Please note that all values here are machine-learned estimates of the indicated method's results, not actual calculations or measurements. Some random noise has been added.

In this work, the work of separation (relaxed separated slabs minus the joined interface, per unit area, with the impurity on its preferred side) for Au(111) bonded to rock salt-type TiN(001) with hydrogen at a dose of 3.4e14 cm^-2 in between (remark: not checked against measurements) at the ML-predicted r²SCAN level is about 0.6 J/m2.
Turning to K(110) in contact with N-terminated ε-Fe2N-type Ta₂N(0001) across an interface containing zirconium at a coverage of 2.33 ML (remark: not checked against measurements), the ML-predicted r²SCAN work of separation (relaxed, with the impurity staying on whichever surface gives the lower energy) amounts to 0.7 J/m2.
For an interface holding sulfur at a dose of 5.4e14 cm^-2 between In(101) and Ta-terminated aluminium diboride-type TaB₂(0001) (remark: this method has passed no lab check, and failed one on pairs that react), the relaxed film-substrate work of separation expected from ML-predicted r²SCAN+rVV10 is 1.04 J/m2.
The ML-predicted r²SCAN result for the relaxed work of adhesion of the Ga(010)/SiC(11-20) (4H type) interface with 4.7 manganese atoms per square nanometre (remark: not checked against measurements) is 2.2 J/m2.
In the case of In(101) deposited over magnesium at 8.2 atoms per nm² on TiSi-terminated Mn5Si3-type Ti₅Si₃(10-11) (remark: this method has passed no lab check, and failed one on pairs that react), the relaxed work of separation (cost per unit area of detaching the film, with the impurity on the more favourable face) from ML-predicted r²SCAN+rVV10 is 1.8 J/m2.
The table lists the ML-predicted r²SCAN+rVV10 interfacial work of separation (both surfaces relaxed, impurity retained by the one that binds it more strongly) for Al(111) on fluorite-type SrF₂(110) with a sheet density of 2.8e14 chlorine atoms per cm² trapped beneath the film (remark: this method failed a lab check: a work of adhesion's change between two substrates) as 0.6 J/m2.
With the ML-predicted r²SCAN+rVV10 functional, the work of separation (relaxed, with the impurity staying on whichever surface gives the lower energy) for Ti(0001) in contact with rutile-type ZnF₂(100) across an interface containing fluorine impurities at 2.7e14 cm⁻² (remark: this method has passed no lab check, and failed one on pairs that react) works out to 2.7 J/m2.
For the W(110)/niobium monoxide-type NbO(110) boundary decorated with 11.0 atoms of chlorine per square nanometre (remark: not checked against measurements), we find the ML-predicted r²SCAN interfacial work of separation to be 1.3 J/m2.
Property: work of separation (relaxed, with the impurity staying on whichever surface gives the lower energy); system: the CuAu(101)/ζ-Fe2N-type V₂C(110) interface after the addition of 11.7 atoms/nm² of sulfur (remark: not checked against measurements); ML-predicted r²SCAN value: 0.6 J/m2.
[ML-predicted r²SCAN+rVV10] The relaxed work of adhesion for Au(001) bonded to rock salt-type VN(110) with 1.1e15 atoms/cm² of zirconium in between (remark: this method has passed no lab check, and failed one on pairs that react) is 4.5 J/m2.
Evaluating the relaxed interfacial work of separation for the interface between In(101) and Al-terminated 211 MAX-type V₂AlC(0001) containing 7.7 atoms/nm² of sulfur (remark: not checked against measurements) with ML-predicted r²SCAN gives 0.2 J/m2.
ML-predicted r²SCAN puts the relaxed adhesion energy (work per area to split the interface, minimized over which surface keeps the impurity) for an overlayer of Cu(111) on HfO₂(111) (baddeleyite type) with oxygen impurities at 1.4e15 cm⁻² at the buried interface (remark: not checked against measurements) at 0.20 J/m2.
Here the relaxed interfacial work of separation for Nb(110) on A-type sesquioxide-type La₂O₃(0001) with a sheet density of 1.3e15 oxygen atoms per cm² between them (remark: not checked against measurements) is given by ML-predicted r²SCAN as 1.1 J/m2.
The table lists the ML-predicted r²SCAN+rVV10 work of separation after relaxation for Sn(100) on rock salt-type NbN(001) with 9.3 hydrogen atoms per square nanometre where the two meet (remark: this method has passed no lab check, and failed one on pairs that react) as 0.6 J/m2.
ML-predicted r²SCAN interfacial work of separation (both surfaces relaxed, impurity retained by the one that binds it more strongly) for orthorhombic perovskite-type LaGaO₃(120) coated with Sb(0001), with 4.7 atoms of titanium per square nanometre at the boundary (remark: not checked against measurements): about 0.8 J/m2.
According to ML-predicted r²SCAN+rVV10, the relaxed film-substrate work of separation for Cr(110) on rock salt-type MgO(110) with 5.4 atoms/nm² of titanium between them (remark: this method failed a lab check: a work of adhesion's change between two substrates) equals 3.2 J/m2.
Here the film-substrate work of separation (including relaxation, with the impurity remaining on the surface where it is more stable) for V(110) on V-terminated cubic perovskite-type SrVO₃(001) with titanium impurities at 1.0e15 cm⁻² between them (remark: this method has passed no lab check, and failed one on pairs that react) is given by ML-predicted r²SCAN+rVV10 as 4.4 J/m2.
Modelling Ga(010) on molybdenum disilicide-type WSi₂(101) with 6.2e14 oxygen atoms per square centimetre trapped beneath the film (remark: this method has passed no lab check, and failed one on pairs that react) with ML-predicted r²SCAN+rVV10, one finds that the relaxed interfacial work of separation is 1.6 J/m2.
